Estimated by a model fitted to DFT

formula; symmetry; case; functional; result
monoclinic HfO2; -; Lu_Hf-K_i pair; ML-estimated HSE06; E_B (neutral) 5.43 eV
diamond cubic Si; Fd-3m; C at an interstitial site immediately neighbouring the Li interstitial; ML-estimated HSE06; energy gain upon C_i(-1) + Li_i(+1) → C_i–Li_i(0) 1.21 eV
cubic Y2O3; -; nearest-neighbor pair of chlorine at an oxygen site and silver in place of one yttrium atom; ML-predicted HSE06; binding energy (positive if they attract) (Ag_Y(-1) + Cl_O(+1) → Ag_Y–Cl_O(0)) 1.51 eV
alpha-GaN; -; Ge_Ga substitutional defect and the C_i defect on neighbouring sites; ML-HSE06; binding energy for all-neutral constituents 1.02 eV
β-Si3N4; -; Hf substituting for Si beside a Be_Si substitution; estimated HSE06; binding energy (positive if they attract) (between neutral defects) 0.71 eV
zinc-blende GaAs; -; nearest-neighbor pair of Y in place of one Ga atom and substitutional Sb on the Ga sublattice; ML-predicted HSE06; pair binding energy (Sb_Ga(+2) + Y_Ga(0) → Sb_Ga–Y_Ga(+2)) 0 eV
cubic BN; -; one Be atom in an interstitial position and the Sr_B substitutional defect side by side; ML-predicted HSE06; Fermi-level-dependent binding energy at mid-gap 3.25 eV
2H-WS2; P63/mmc; Na occupying one W site next to the C-on-S substitution; surrogate HSE06; binding energy at E_F = mid-gap 0.82 eV
fluorite CeO2; -; Sc on Ce's site next to Si on O's site; ML-predicted HSE06; fixed-charge binding energy for Sc_Ce(-1) + Si_O(0) → Sc_Ce–Si_O(-1) 1.12 eV
zinc-blende SiGe; -; As in place of one Ge atom next to C in place of one Si atom, an ordered alloy; estimated HSE06; binding energy (attraction positive) for As_Ge(+1) + C_Si(0) + 2 e⁻ → As_Ge–C_Si(-1) 0.19 eV
monoclinic ZrO2; P21/c; barium at a zirconium site next to a niobium atom occupying a zirconium site; estimated HSE06; reaction energy gain for Ba_Zr(-2) + Nb_Zr(-1) → Ba_Zr–Nb_Zr(-3) -0.23 eV
MgO; Fm-3m; Mg monovacancy in the first coordination shell of one Nb atom in place of a host Mg atom; ML-predicted HSE06; energy gain upon Nb_Mg(+3) + v_Mg(-1) → Nb_Mg–v_Mg(+2) 1.83 eV
4H-SiC; -; Sc on the Si sublattice and Ti occupying one C site side by side; ML-HSE06; binding energy (positive if they attract) (between neutral defects) 1.43 eV
wurtzite ZnO; P63mc; complex of scandium on the zinc site and a H_i interstitial; ML-predicted HSE06; charge-neutral pair binding energy -0.38 eV
zircon, ZrSiO4; -; nearest-neighbor pair of interstitial Li and a W_Zr substitution; ML-estimated HSE06; binding energy (positive if they attract) (Fermi level at mid-gap) -0.14 eV
2H-WSe2; P63/mmc; nearest-neighbor pair of a selenium atom at an interstitial site and tin substituting for tungsten; surrogate HSE06; charge-conserving binding energy for Sn_W(-1) + Se_i(0) → Sn_W–Se_i(-1) 0 eV
wurtzite BeO; #186; vanadium in an interstitial position next to a boron atom occupying a beryllium lattice site; ML-estimated HSE06; association energy for neutral pair from neutral constituents (positive means attraction) 3.78 eV
bixbyite In2O3; -; Sn_In substitutional defect next to the Te-on-O substitution; ML-estimated HSE06; pair binding energy (Sn_In(+1) + Te_O(+4) → Sn_In–Te_O(+5)) -1.35 eV
crystalline InGaZnO4, with Ga and Zn ordered in rows; -; Ti-on-Ga substitution as a nearest neighbour of Ti at a site normally held by Ga; estimated HSE06; complex binding energy for total charge +2 -0.21 eV
hafnon (HfSiO4); -; Be_Si-P_Si complex; ML-predicted HSE06; binding energy (positive if they attract) (Be_Si(-2) + P_Si(+1) → Be_Si–P_Si(-1)) 0.63 eV
α-Al2O3; -; Fe on Al's site next to interstitial H; ML-estimated HSE06; defect-pair binding energy for Fe_Al(+1) + H_i(+1) → Fe_Al–H_i(+2) -0.21 eV
quartz-type GeO2; -; substitutional Cd on the Ge site adjacent to an extra C atom between lattice sites; ML-predicted HSE06; fixed-charge binding energy (q = 0) 4.13 eV
diamond-cubic Ge; Fd-3m; complex of Fe on the Ge sublattice and Fe at an interstitial site at nearest-neighbour separation; ML-predicted HSE06; binding energy for Fe_Ge(0) + Fe_i(0) → Fe_Ge–Fe_i(0) 0.44 eV
zinc-blende GaSb; F-43m; interstitial Mn next to interstitial N; ML-predicted HSE06; equilibrium binding energy at the conduction band's bottom 0.78 eV
low quartz (SiO2); -; first-neighbour pair formed by the As_Si substitutional defect and Se at a site normally held by O; surrogate HSE06; Fermi-level-dependent binding energy at the conduction band's bottom 1.16 eV
bulk 2H-MoS2; -; nearest-neighbour pair of the B-on-Mo substitution and a single Fe interstitial; ML-predicted HSE06; complex binding energy for total charge +1 1.82 eV
anatase TiO2; I41/amd; Sc on Ti's site next to interstitial Co; surrogate HSE06; fixed-charge binding energy (q = +1) 0.28 eV
β-Ga2O3; -; Mo_Ga-P_O pair; surrogate HSE06; binding energy (attraction positive) for Mo_Ga(0) + P_O(-1) → Mo_Ga–P_O(-1) 0.33 eV
tetragonal SrTiO3; -; C interstitial directly beside a single Cl interstitial; ML-predicted HSE06; binding energy (positive if they attract) (Fermi level at the conduction band's bottom) 0.18 eV
bixbyite Sc2O3; -; C_Sc substitution next to a Cr_i interstitial; ML-estimated HSE06; charge-conserving binding energy for C_Sc(-3) + Cr_i(0) → C_Sc–Cr_i(-3) 3.33 eV
Hf0.5Zr0.5O2 in hafnia's polar orthorhombic form, with Hf and Zr in alternate (001) planes; -; nearest-neighbor pair of Si at a Hf site and a Be_Hf substitution; estimated HSE06; energy gain upon Be_Hf(+1) + Si_Hf(+1) → Be_Hf–Si_Hf(+2) 0.95 eV
cubic ZnS; -; interstitial S with Si on the S sublattice as its nearest neighbour; surrogate HSE06; binding energy (positive if they attract) (Si_S(0) + S_i(0) → Si_S–S_i(0)) 1.42 eV